Predictions of a model fitted to DFT for known or invented materials.

At the ML-r2SCAN level, TiV3Ag2C2 [P21, #4] shows a shear modulus of 78 GPa.
At the ML-r2SCAN level, a V_S (q = 0) center in Chevrel-phase AgMo6S8 (under sulfur-rich conditions) shows a formation energy of 2.7 eV.
According to ML-HSE06, amorphous silicon aluminum titanium oxynitride (Al/(Si+Al+Ti) = 0.18, Ti/(Si+Al+Ti) = 0.07, N/(N+O) = 0.37) (remark: a learned potential made the glass) has an estimated gap with tail states of 3.3 eV.
According to ML-r2SCAN, a stack with a mixed oxide of gadolinium (50%) and thulium (50%) between amorphous SiO2 and amorphous HfO2 (remark: a learned potential made the glass; this method failed a lab check; the HfO2 is largely crystalline) has a threshold shift of -0.35 V.
According to ML-r2SCAN, K3Mg2Tl2InO7 [P-1, #2] has an estimated band gap of 1.6 eV.
According to ML-r2SCAN, the a-ZrO2/largely disordered CdHf interface (remark: a learned potential made the glass; this method failed a lab check) has an effective work function of 3.6 eV.
At the ML-r2SCAN+rVV10 with HSE06 band edges level, a tantalum phosphide (101) contact to NaTlO2(10-14) (remark: this method failed a lab check) shows an electron barrier of -0.6 eV.
At the ML-r2SCAN+rVV10 with HSE06 band edges level, a Zn_Se center in Cd2ZnSe3 [Cc, #9] (remark: further charges may be stable) shows a transition level above valence band (0/-1) of 1.9 eV.
According to ML-RPBE, a Ti2V2AlC3(20-21) slab [P63/mmc, #194] has an adsorption energy of Cl by RPBE of -1.9 eV.
According to ML-r2SCAN, Cu2CdO4 [I41/a] has a hole mass of 4 m_e.
At the ML-r2SCAN level, SrCo2Sn2 [C2/m] shows an estimated band gap of 0.0 eV.
At the ML-r2SCAN+rVV10 level, niobium monoxide (110) (niobium monoxide structure) covered by osmium(0001) (remark: this method failed a lab check) shows a work of separation of 3.9 J/m².
According to an ML model of a dielectric-dependent hybrid with spin–orbit coupling, β-Al0.5In0.5GaO3/β-Al0.5In0.25Ga1.25O3 on β-Al0.5Ga1.5O3(010) (remark: this method failed a lab check) has an electron barrier from the first layer into the second of 0.4 eV.
According to ML-r2SCAN with hybrid band edges, a-HfSiO4 in contact with In2AsP (remark: a learned potential made the glass; this method failed a lab check) has an electron barrier of 3.9 eV.
According to ML-HSE06, Cu3Ti(PO4)4 [Pm, #6] has an electronic permittivity of 4.7.
According to ML-r2SCAN+rVV10 with HSE06 band edges, tantalum pentoxide (111) (B-type pentoxide structure) covered by niobium(110) has an electron barrier of 0.7 eV.